Crystal	Space group	Functional	Effective mass of electrons in the (001) plane [mₑ]
Tl₂CdGeS₄	I4̄2m, no. 121	ML-r2SCAN+rVV10	0.50